Rough figures, taken from calculations and perturbed at random

formula	space group	system	theory	remark	result
hexagonal La₂O₃	-	complex of a Si-for-La substitution and a F-for-O substitution (Si_La–F_O)	approximate HSE	some electrons of F_O–Si_La(-5) may be the host's own; F_O–Si_La(-5) may not be converged; the host may rearrange around F_O–Si_La(-5)	transition level above valence band (0/-5) 4.93 eV
Si	-	complex of a substitutional S dopant and a substitutional Ga dopant (S_Si–Ga_Si)	approximate HSE	-	transition level below conduction band (+1/0) 0.09 eV
α-SnO	-	complex of a N-for-O substitution and a N-for-O substitution (N_O–N_O)	approximate HSE	-	binding energy (positive if they attract) (between neutral defects) -0.29 eV
4H-SiC	P6₃mc	complex of a Mg-for-Si substitution and an Al-for-Si substitution (Mg_Si–Al_Si)	approximate HSE	-	binding energy (positive if they attract) (Al_Si(-1) + Mg_Si(-2) → Al_Si–Mg_Si(-3)) -0.52 eV
HfSiO₄	I4₁/amd	oxygen divacancy (V_O–V_O)	approximate HSE	-	binding energy (positive if they attract) (v_O(+2) + v_O(+2) → v_O–v_O(+4)) 1.48 eV
ZnSe	-	complex of H in an interstitial position and the Zn vacancy (Hᵢ–V_Zn)	approximate HSE	the host may rearrange around v_Zn–H_i(+1)	binding energy (positive if they attract) (v_Zn(0) + H_i(+1) → v_Zn–H_i(+1)) 1.07 eV
β-Si₃N₄	-	complex of a Ti-for-Si substitution and an Al-for-Si substitution (Ti_Si–Al_Si)	approximate HSE	-	binding energy (positive if they attract) (between neutral defects) -0.11 eV
monoclinic ZrO₂	P2₁/c	complex of the O vacancy and a Cl-for-O substitution (V_O–Cl_O)	approximate HSE	-	transition level above valence band (+1/0) 4.73 eV
bixbyite In2O3	Ia-3	C on O's site next to Zn on In's site	approximate HSE	-	binding energy (positive if they attract) (Fermi level at the conduction band's bottom) 2.18 eV
rock-salt TiC	Fm3̄m	migration of the Zr_Ti–V_Ti pair	approximate r²SCAN	The C atoms round a vacancy of Ti can bond to each other in many ways, of which a search meets only some	migration barrier (in all three dimensions) 4.97 eV
monoclinic HfO₂	-	complex of a Ti-for-Hf substitution and a C-for-O substitution (Ti_Hf–C_O)	approximate HSE	-	binding energy (positive if they attract) (C_O(-2) + Ti_Hf(0) → C_O–Ti_Hf(-2)) 0.46 eV
wurtzite GaN	P63mc	C on N's site next to Mn on Ga's site	approximate HSE	-	binding energy (positive if they attract) (Fermi level at mid-gap) 0.62 eV
rutile GeO₂	-	complex of the Ge vacancy and a F-for-O substitution (V_Ge–F_O)	approximate HSE	F_O–v_Ge can rearrange into a lower defect; v_Ge can rearrange into a lower defect	binding energy (positive if they attract) (F_O(+1) + v_Ge(-3) → F_O–v_Ge(-2)) 2.84 eV
rutile (TiO₂)	-	Ga-for-Ti substitution (Ga_Ti)	approximate HSE	sensitive to the host's soft mode	transition level above valence band (0/-1) 0.11 eV
wurtzite AlN	P63mc	Ca on Al's site next to a vacancy of Al	approximate HSE	Ca_Al–v_Al can rearrange into a lower defect; v_Al can rearrange into a lower defect	binding energy (positive if they attract) (Ca_Al(-1) + v_Al(-1) → Ca_Al–v_Al(-2)) -0.07 eV
garnet Al₅Y₃O₁₂	Ia3̄d	Zr interstitial migration, q = +4	approximate r²SCAN	In r2SCAN a form with the displaced host atom further from the guest, or the host further rearranged, lies up to 0.2 eV below the lowest compact form	migration barrier (in all three dimensions) 1.86 eV
zinc-blende ZnS	F4̄3m	complex of the Zn vacancy and an Al-for-Zn substitution (V_Zn–Al_Zn)	approximate HSE	the host may rearrange around Al_Zn–v_Zn(+1)	binding energy (positive if they attract) (Al_Zn(+1) + v_Zn(0) → Al_Zn–v_Zn(+1)) 0.28 eV
orthorhombic Si₂N₂O	Cmc2₁	Sn interstitial migration, q = +2	approximate r²SCAN	-	migration barrier (along [0 0 1]) 1.18 eV
Ge	-	complex of a substitutional B dopant and a substitutional B dopant (B_Ge–B_Ge)	approximate HSE	-	binding energy (positive if they attract) (Fermi level at mid-gap) -0.85 eV
ZnO	P63mc	Hf migration by the interstitial mechanism, wurtzite, charge +4	approximate r²SCAN	-	migration barrier (within the (0 0 1) plane) 1.49 eV
β-Ga₂O₃	-	complex of a Ga self-interstitial and a N-for-O substitution (Gaᵢ–N_O)	approximate HSE	-	binding energy (positive if they attract) (between neutral defects) 2.57 eV
fluorite-type CaF₂	Fm3̄m	Si interstitial migration, q = +4	approximate HSE	8 of the search's elastic bands or relaxations gave no result, which could hide a lower path; r2SCAN's barrier changed by -0.53 eV from the smaller supercell to the larger, so it may not be converged in the cell's size; Not every hop of the path was converged in the final supercell; The lowest form's or the saddle's largest moves, in the smaller cell and then in HSE06, add up to over 0.8 Å, so HSE06's value is less sure	migration barrier (in all three dimensions) 1.92 eV
AlAs	-	Li interstitial migration, q = +1	approximate r²SCAN	-	migration barrier (in all three dimensions) 1.18 eV
HfZrO4	Pc	Sb migration by the interstitial mechanism, ordered ferroelectric, charge -1	approximate HSE	In r2SCAN a form with the displaced host atom further from the guest, or the host further rearranged, lies up to 0.4 eV below the lowest compact form	migration barrier (along [0 0 1]) 1.16 eV
α-Al₂O₃	R3̄c	complex of H in an interstitial position and a Ga-for-Al substitution (Hᵢ–Ga_Al)	approximate HSE	Ga_Al–H_i(-3) has rearranged away from the named sites; some electrons of Ga_Al–H_i(-3) may be the host's own; some electrons of Ga_Al(-2) may be the host's own	binding energy (positive if they attract) (Fermi level at the conduction band's bottom) -0.35 eV
Sc2O3	Ia-3	N migration by the interstitial mechanism, bixbyite, charge -3	approximate r²SCAN	In r2SCAN a form with the displaced host atom further from the guest, or the host further rearranged, lies up to 0.3 eV below the lowest compact form	migration barrier (in all three dimensions) 2.38 eV
InGaZnO4	P2/m	La migration by the interstitial mechanism, ordered crystalline, charge +3	approximate r²SCAN	In r2SCAN another form that isn't compact lies up to 0.5 eV below the one that the barrier counts from	migration barrier (along [0 1 0]) 1.6 eV
CdTe	-	complex of the Cd vacancy and a P-for-Te substitution (V_Cd–P_Te)	approximate HSE	P_Te–v_Cd can rearrange into a lower defect	binding energy (positive if they attract) (Fermi level at the conduction band's bottom) -1.04 eV
TaN	P-6m2	Pt migration by the vacancy mechanism, WC-type, on Ta's site, paired with a vacancy of Ta	approximate r²SCAN	-	migration barrier (within the (0 0 1) plane) 3.52 eV
rutile SnO2	P42/mnm	F on O's site next to a vacancy of Sn	approximate HSE	F_O–v_Sn can rearrange into a lower defect; v_Sn(-4) may not be converged; v_Sn can rearrange into a lower defect	binding energy (positive if they attract) (F_O(+1) + v_Sn(-4) → F_O–v_Sn(-3)) 3.04 eV
InP	-	complex of a Zn-for-In substitution and a Cd-for-In substitution (Zn_In–Cd_In)	approximate HSE	-	binding energy (positive if they attract) (Fermi level at the conduction band's bottom) -0.45 eV
BN	F4̄3m	complex of the B vacancy and a Mg-for-B substitution (V_B–Mg_B)	approximate HSE	Mg_B–v_B can rearrange into a lower defect	binding energy (positive if they attract) (Fermi level at mid-gap) -0.22 eV